Estimates for ideal, clean interfaces

Ta5Si3(110) [I4/mcm]/FeSn(10-10) [P6/mmm] was studied in estimated r2SCAN+rVV10, where its work of separation equals 3.63 J/m².

Within estimated r2SCAN+rVV10, La2BiO2(101) [I4/mmm]/HfS2(0001) [P-3m1] (remark: this method failed a lab check: work of separation) is found to have a work of separation of 0.86 J/m².

Si3N4(11-20) [P63/m]/LiAlGe(110) [F-43m] was studied in estimated r2SCAN+rVV10, where its work of separation equals 1.98 J/m².

Ti2C(100) [Fd-3m]/HoTe(100) [Fm-3m] was studied in estimated r2SCAN+rVV10, where its work of separation equals 1.75 J/m².

Within estimated r2SCAN+rVV10, SnS2(0001) [P-3m1]/PbTe(110) [Fm-3m] is found to have a work of separation of 0.36 J/m².

Within estimated r2SCAN+rVV10, Pbcn BiVO4(010) on R-3m BaTiF6(10-10) is found to have a work of separation of 0.45 J/m².

Pm-3m PrB6(111) on Fd-3m Mg2GeO4(111) was studied in estimated r2SCAN+rVV10 (remark: this method failed a lab check: work of separation), where its work of separation equals 2.03 J/m².

PrPt2(100) [Fd-3m]/TbMg(110) [Pm-3m] was studied in estimated r2SCAN+rVV10, where its work of separation equals 2.82 J/m².

Within estimated r2SCAN+rVV10, Ta5B6(010) [Cmmm]/Mg2Sn(110) [Fm-3m] (remark: this method failed a lab check: work of separation) is found to have a work of separation of 2.39 J/m².

Within estimated r2SCAN+rVV10, Na(100) [Im-3m]/TiGa3(001) [I4/mmm] is found to have a work of separation of 1.02 J/m².

Within estimated r2SCAN+rVV10, CoSi2(110) [Fm-3m]/ZrB12(110) [Fm-3m] is found to have a work of separation of 3.94 J/m².

Within estimated r2SCAN+rVV10, WC(10-10) [P-6m2]/ScF3(110) [Pm-3m] (remark: this method failed a lab check: work of separation) is found to have a work of separation of 0.66 J/m².